# Values estimated by a neural network for possibly hypothetical materials (not simulated directly)

compound & symmetry & system & functional & remark & result \\
\hline
tetragonal TaNi$_4$ & #139 & - & ML-r²SCAN & - & shear modulus 93 GPa \\
monoclinic KNaV$_2$W$_2$O$_{12}$ & #7 & - & ML-r²SCANh & - & predicted electronic band gap 3.3 eV \\
hexagonal Ce$_3$VO$_6$ & #194 & - & ML-HSE & - & formation energy from the elements -3.4 eV per atom \\
tetragonal La$_5$ZnGa$_4$ & #123 & - & ML-r²SCAN & - & intraband plasma frequency 3.2 eV \\
amorphous 80.2WO$_3$-19.8B$_2$O$_3$ (mol%) & - & - & ML-r²SCAN & a learned potential made the glass & static dielectric constant 9 \\
Ca5LaBHf3Si2O18 & P3 & - & ML-r²SCAN & - & ε$_s$ 19 \\
PdPtBi4 & P4/mmm & - & ML-HSE & - & predicted electronic band gap 0.0 eV \\
Sb6As4O15 & P-1 & temperature: 300 & ML-r²SCAN & - & lattice contribution to the thermal conductivity at room temperature (directional average, single isotope per element, r2SCAN + BTE) 1.0 W/m-K \\
cubic Hf$_6$AuSn & #200 & - & ML-r²SCAN & - & formation energy from the elements -0.3 eV per atom \\
interface of NaTaO$_3$ with Na$_{0.5}$K$_{0.5}$NbO$_3$, coherently strained to (001)-oriented YInO$_3$ & - & - & an ML model of a dielectric-dependent hybrid + spin-orbit coupling & this method failed a lab check & CBM of K$_{0.5}$Na$_{0.5}$NbO$_3$ relative to NaTaO$_3$ -0.9 eV \\
orthorhombic NaInSb$_4$ & #58 & - & ML-r²SCAN & - & shear modulus 13 GPa \\
tetragonal CaMg$_2$In$_2$Ga$_4$S$_{12}$ & #82 & at 300 K & ML-r²SCAN & - & isotopically pure lattice thermal conductivity 2.4 W/m-K \\
orthorhombic Cu$_2$SiO$_3$ & #36 & V$_\text{O}$, in the growth that favours it most & ML-r²SCAN with HSE06 band edges & further charges may be stable & E$_{form}$ (E$_F$ at midgap) 2.0 eV \\
α-cobalt sulfate & - & - & ML-r²SCAN+U and HSE06 & - & ε$_s$ 7 \\
orthorhombic Ba$_5$Se$_4$Te & #71 & F$_\text{Te}$, in the growth that favours it most & ML-r²SCAN with HSE06 band edges & further charges may be stable & E$_{form}$ (E$_F$ at midgap) -0.2 eV \\
monoclinic CsGaSe$_2$(001) surface & #15 & - & ML-r²SCAN+rVV10 & - & ionisation energy 4.9 eV \\